Machine-learning estimates, not calculations

Na(Be) diffusing via V(Be), q = -3 in BeO (wurtzite) was studied in estimated r2SCAN, where its energy barrier for diffusion (excluding formation) equals 2.23 eV.

Within surrogate HSE06, a nearest-neighbor pair of a F interstitial and As substituting for Mo in 2H-MoS2 (remark: shallow levels aren't counted) is found to have a transition level below conduction band (-1/-2) of 0.71 eV.

Within ML-predicted HSE06, Zn substituting for Si directly beside S occupying one O site in α-quartz SiO2 is found to have a binding energy (positive if they attract) (Fermi level at mid-gap) of 1.22 eV.

Within surrogate HSE06, a single Li interstitial with a single Te atom replacing O as its nearest neighbour in hexagonal La2O3 (remark: shallow levels aren't counted) is found to have a (+5/+3) level measured from the valence band maximum of 1.03 eV.

The Ca_Ga-Sn_Ga complex in beta-Ga2O3 was studied in estimated HSE06, where its complex binding energy with E_F at the conduction band's bottom equals 0.42 eV.

Within ML-estimated HSE06, the Al_Hf-Sb_Hf pair in HfZrO4 [Pc] (an ordered alloy) is found to have an energy lowering upon pairing, Al_Hf(-1) + Sb_Hf(-1) → Al_Hf–Sb_Hf(-2) of 0.17 eV.

F at an interstitial site adjacent to a vacant O site in monoclinic ZrO2 was studied in ML-HSE06 (remark: shallow levels aren't counted), where its position of the +2/+1 level above the VBM equals 0.55 eV.

Within ML-estimated HSE06, a single Be interstitial adjacent to one Nb atom in place of a host Mg atom in MgO [Fm-3m] is found to have a binding energy (positive if they attract) (Fermi level at the valence band's top) of -2.18 eV.

Within ML-predicted r2SCAN, the Fe_Si-V_Si pair with charge +2 in 4H-SiC is found to have an activation energy for migration of 5.65 eV.

Within ML-HSE06, a complex of a Na atom occupying a Zn site and substitutional Re on the Zn sublattice in wurtzite ZnO (remark: shallow levels aren't counted) is found to have a +2/+1 level, VBM-referenced of 1.57 eV.

A complex of Cl at an As site and a Li interstitial in zinc-blende GaAs [F-43m] was studied in estimated HSE06, where its complex binding energy, Cl_As(0) + Li_i(+1) → Cl_As–Li_i(+1) equals 0.28 eV.

Within ML-estimated HSE06, vacancy-assisted Ni on Si sites (with V_Si) carrying total charge 0 in Si [Fd-3m] (diamond-cubic) is found to have a hopping barrier for long-range diffusion of 1.26 eV.

Br interstitial carrying total charge +1 in zinc-blende GaSb was studied in surrogate HSE06, where its long-range migration barrier equals 1.11 eV.

Within estimated HSE06, a nearest-neighbor pair of substitutional C on the Ti sublattice and Ag on the Ti site in anatase TiO2 is found to have a reaction energy gain for Ag_Ti(0) + C_Ti(0) → Ag_Ti–C_Ti(0) of 1 eV.

Within ML-predicted HSE06, Sn on the Ga sublattice next to substitutional S on the P site in zinc-blende GaP (remark: shallow levels aren't counted) is found to have a (+2/0) level measured from the valence band maximum of 1.79 eV.

Within ML-estimated HSE06, S substituting for O next to an extra, interstitial Ni atom in monoclinic HfO2 [P21/c] is found to have a binding energy with pair and constituents neutral of 0.65 eV.

Interstitial Be next to a single N atom replacing C in diamond was studied in ML-HSE06 (remark: shallow levels aren't counted), where its ε(+1/0) referenced to the valence band edge equals 3.12 eV.

The Mo interstitial with charge +4 in bixbyite In2O3 was studied in ML-r2SCAN, where its migration barrier equals 1.73 eV.

Within estimated HSE06, migration of interstitial molybdenum in Cu2O [Pn-3m] (cuprite, charge +2) is found to have a migration barrier of 0.9 eV.

Within ML-estimated HSE06, La substituting for Ce and a single In atom replacing Ce side by side in fluorite CeO2 is found to have a binding energy (positive if they attract) (between neutral defects) of 0.95 eV.

The +2 state of interstitial Hf atoms in AlN (wurtzite) was studied in surrogate r2SCAN, where its activation energy for migration equals 2.04 eV.

The nearest-neighbour pair of Ca at a site normally held by Zn and the N-on-O substitution in InGaZnO4 [P2/m] (an ordered alloy) was studied in ML-predicted HSE06 (remark: shallow levels aren't counted), where its depth of the +2/0 level below the CBM equals 1.92 eV.

A complex of N in place of one O atom and an extra, interstitial Fe atom in α-Al2O3 was studied in ML-estimated HSE06, where its E_B (neutral) equals 3.12 eV.

Within estimated HSE06, chlorine in place of one tellurium atom paired with a Hf_Cd substitution in sphalerite-type CdTe (remark: shallow levels aren't counted) is found to have a position of the +3/+1 level above the VBM of 0.97 eV.